Estimates from a network trained on simulations.

Rb2Mg2HF5 in P4/mmm, (105) surface, from the bulk band edges / ML-DFT-HSE06 / valence band maximum below the vacuum level 6.66 eV
MgHgZn2Te4 in I-4 / ML-r2SCAN+rVV10 / modulus of elasticity in shear 17.9 GPa
As6CrRuS4Te4 in Cmmm, orthorhombic / ML-DFT-HSE06 / predicted band gap Eg 0.00 eV
amorphous Si41Ga34P15Zn10 oxide / ML-r2SCAN+rVV10 (remark: a learned potential made the glass) / gravimetric density 3.21 g/cm3
Ga3Ho3Rh6Si6Zr2 in Fmmm, orthorhombic, (001)-oriented surface / ML-DFT-r2SCAN / surface energy γ 1.66 J/m^2
Fr2H6Pt in Fm-3m, cubic, Va(Fr) defect / ML-DFT-HSE06 (remark: further charges may be stable) / (0/-1) defect level above the top of the valence band 1.37 eV
MgSn4Sr in Cmcm, orthorhombic / ML-r2SCAN+rVV10 / modulus of elasticity in shear 13.7 GPa
CdNi gate on a-Al2O3 / ML-DFT-r2SCAN (remark: a learned potential made the glass) / work per unit area to separate the interface without relaxation 0.61 J/m^2
cubic MgSe2 (110) on top of tetragonal AlInP2 (100) [zincblende (110)] / ML-r2SCAN+rVV10 (remark: this method failed a lab check) / work of separation per unit area 1.10 J/m^2
I-42d CdSiAs2(110) on I-42d CuInSe2(110) / ML-r2SCAN+rVV10 with HSE06 band edges / VBO (CdSiAs2 relative to CuInSe2) 0.17 eV
Br4Cl2Cu3 in Pa-3, cubic / ML-DFT-r2SCAN (remark: without LO-TO splitting) / highest-frequency Γ mode without LO–TO splitting 283 cm-1
PtTe/ML SnSe / ML-r2SCAN+rVV10 / energy per unit area to separate the interface into unrelaxed slabs 0.42 J/m^2
Pb (001) on a Ca-ended CaZrO3 (010) (orthorhombic perovskite type) substrate / ML-r2SCAN+rVV10 (remark: this method failed a lab check) / interface separation energy 0.52 J/m^2
BO8PPb4 in P21/c, monoclinic / ML-DFT-r2SCAN / effective mass of electrons 0.80 m_e
AgCu2F3S2Si in P-4, tetragonal / ML-DFT-HSE06 / E_form -1.46 eV/atom
Ac2CaO6Si in P21, monoclinic / ML-DFT-r2SCAN / effective mass of electrons 0.55 m_e
amorphous As–Te (7 at.% As and 93 at.% Te) / ML-r2SCAN+rVV10 (remark: a learned potential made the glass) / Young's modulus E 18.9 GPa
FeCo2Be3Si2 in P4/mmm / ML-r2SCAN, quasi-harmonic to first order / r²SCAN orientation-averaged coefficient of linear thermal expansion at 300 K 8.7 10⁻⁶/K
Ir (001) on a Mo-ended Mo3Si (110) (A15 type) substrate / ML-r2SCAN+rVV10 (remark: this method failed a lab check) / interface separation energy 5.74 J/m^2
amorphous Si-Sr-Ta-O-N (cation ratio Si:Sr:Ta = 46:28:26, N/(N+O) = 0.07) / an ML model of a learned potential / specific mass 4.53 g/cm3
AsBi2Ca6P in P21/c, monoclinic, Se(As) defect / ML-DFT-HSE06 (remark: further charges may be stable) / (+1/0) defect level above the top of the valence band 1.43 eV
Zr in P6/mmm, dilute Ga solute / ML-DFT-r2SCAN / solution energy relative to the elemental solute -0.85 eV
Ca3MgN9Y4 in Pmmm, orthorhombic / ML-DFT-r2SCAN / modulus of elasticity in shear 66 GPa
amorphous TeSrInAlOx (Te:Sr:In:Al = 57:31:8:4) / ML-r2SCAN+rVV10 (remark: a learned potential made the glass) / Young's modulus E 42.8 GPa
AsCl3 in Fd-3, cubic, (111)-oriented surface / ML-r2SCAN+rVV10 / surface energy γ 0.11 J/m^2
KLaMo2O8 in P-1, triclinic / ML-DFT-HSE06 / high-frequency dielectric constant ε∞ 3.37
MgS5Zn4 in R3m, rhombohedral, Va(Mg) defect, in the growth that favours it most / ML-r2SCAN+rVV10 with HSE06 band edges (remark: further charges may be stable) / formation energy for EF in the middle of the band gap 1.26 eV
CsGa2SbTe2 in P-4m2, tetragonal, (110)-oriented surface / ML-r2SCAN+rVV10 / valence band maximum below the vacuum level 4.29 eV
BrNaO3 in R3m, rhombohedral / ML-DFT-r2SCAN / high-frequency dielectric constant ε∞ 2.72
C2MgN2Ti3 in P-3m1, trigonal / ML-DFT-PBEsol / B0 239 GPa
Ba2Ir5SiSr3 in P-6m2, hexagonal / ML-DFT-r2SCAN / plasma energy ħω_p 2.64 eV
Al9NbPd3Te18Ti5 in R-3, rhombohedral / ML-DFT-r2SCAN / predicted band gap Eg 0.11 eV